Surrogate-model predictions

[ML-predicted r2SCAN+rVV10] film of hexagonal lanthanum(0001) on hexagonal potassium phosphide (0001) (remark: this method failed a lab check: work of separation): interface separation energy = 0.56 J/m2
[ML-predicted r2SCAN+rVV10] film of cubic LuRh2(111) on tetragonal thulium oxyiodide (001) (remark: this method failed a lab check: work of separation): interface separation energy = 1 J/m2
[ML-predicted r2SCAN+rVV10] film of antifluorite lithium oxide (111) on monoclinic ScAl3N4(010) [wurtzite (11-20)]: interface separation energy = 1.35 J/m2
[ML-predicted r2SCAN+rVV10] Pm-3m YPd3(100) on P-421m BaS3(100) (remark: this method failed a lab check: work of separation): interface separation energy = 2.56 J/m2